Values estimated by a neural network for possibly hypothetical materials.

[ML-r2SCAN meta-GGA] AlRhSiS4 in I-4 (remark: without LO-TO splitting): ω_max(Γ) = 558 1/cm
[ML-HSE06 hybrid DFT] a-(Al2O3)0.381(Sc2O3)0.362(La2O3)0.162(SiO2)0.095 (remark: a learned potential made the glass): estimated band gap including tail states = 5.33 eV
[ML-r²SCAN+rVV10] C7H16N6O3 in P-1: m_e* = 6.4 m_0
[ML-r²SCAN with HSE06's shift] a-Si0.6Ba0.32B0.08O0.234N0.937 (remark: a learned potential made the glass; this method failed a lab check): estimated E_Tauc = 3.74 eV
[ML-r2SCAN meta-GGA] amorphous SiO2/HfO2 stack with an oxide layer whose cations are 75% aluminum and 25% germanium (remark: a learned potential made the glass; this method failed a lab check; the HfO2 is largely crystalline): change in threshold voltage = 0.176 V
[ML-r2SCAN meta-GGA] NaAlH4 in I41/a: m_h = 2.19 m_0
[ML-HSE06 hybrid DFT] Be3Si3Ag6Sb4Se12S6 in P-1, Ag_Si defect (remark: further charges may be stable): E(0/−1) - E_VBM = 0.43 eV
[ML-r2SCAN meta-GGA] a-Si52H48 (1.691 g/cc) (remark: a learned potential made the glass): low-frequency dielectric constant = 7.9
[ML-r²SCAN+D3] a-Sb25Te65S10 (at.%) (remark: a learned potential made the glass): estimated bandgap without tail states = 0.92 eV
[ML-r²SCAN+rVV10] Hg3Cd4O7HF in Cm: estimated bandgap = 0.75 eV
[ML-r²SCAN+rVV10] ML HfS2 supported on Td-WTe2: work of separation without relaxation = 0.25 J m-2
[ML-r²SCAN+rVV10] Nb5Ta5S16(110) surface in C2: surface energy = 1.25 J m-2
[ML-RPBE] LaAc5Te4(310) surface in I4/m: ΔE_H (RPBE) = -0.42 eV
[ML-r2SCAN meta-GGA] Mg2ZnNbO6 in R3 (remark: without LO-TO splitting): ω_max(Γ) = 735 1/cm
[ML-r2SCAN meta-GGA] Tb2OsMg4Si2 in I4/mmm, (001) surface: adsorption energy E_ads of Cl at the r2SCAN level = -2.36 eV
[ML-r2SCAN meta-GGA] Zn3ZrPd6 in R3: free-carrier plasma frequency = 3.63 eV
[ML-r²SCAN+rVV10] K6Mg4Mn2Ag3Cl21 in I4/mmm: low-frequency dielectric constant = 9.2
[ML-r2SCAN meta-GGA] Fe2ZnS4 in Fd-3m (remark: without LO-TO splitting): ω_max(Γ) = 381 1/cm
[ML-r²SCAN+rVV10] Ba2ZnN2(001) [I4/mmm] on Mg3NF3(100) [Pm-3m] (remark: this method failed a lab check): work of separation W_sep = 1.43 J m-2
[ML-r2SCAN meta-GGA] V12O13 in R-3: K_0 = 186 GPa
[ML-r²SCAN+U] SnTi2O6 in P42/mnm: shear modulus of elasticity = 112 GPa
[ML-r²SCAN+rVV10] a-(SiO2)0.55(HfO2)0.41(TiO2)0.04 (remark: a learned potential made the glass): volumetric mass density = 4.92 g/cc
[ML-r²SCAN with HSE06 band edges] Ga2O3 in R-3c, Mg on Ga's site (remark: further charges may be stable): E(0/−1) - E_VBM = 1.01 eV
[ML-r²SCAN+rVV10] Ir(001) on top of NaCl(001) (remark: this method failed a lab check): work of separation W_sep = 0.55 J m-2
[ML-r2SCAN meta-GGA] Zn4YbY in F-43m: free-carrier plasma frequency = 3.80 eV
[ML-r2SCAN meta-GGA] Ta2Zr3Hf2ZnO16 in P-1: m_h = 2.99 m_0
[ML-HSE06, on the structure from r²SCAN+U] Mn2Mg3O8 in Cmce: high-frequency dielectric constant ε_∞ = 3.89
[ML-r2SCAN meta-GGA] C14H8N6O2 in P21/c: mean linear CTE at room temperature = 19.6 10⁻⁶/K
[ML-HSE06 hybrid DFT] InMgCaSiSb in P3m1, Vac_Ca defect (remark: further charges may be stable): E(+1/0) - E_VBM = 0.01 eV
[ML-r²SCAN+rVV10] C6H6KLiO7 in P-1: m_h = 11.3 m_0
[ML-r2SCAN meta-GGA] Hf4P3 in R-3m: ρ(300 K) = 40.0 micro-ohm cm
[ML-r²SCAN+rVV10] InBeRbCl4 in P21/m: K_0 = 17.8 GPa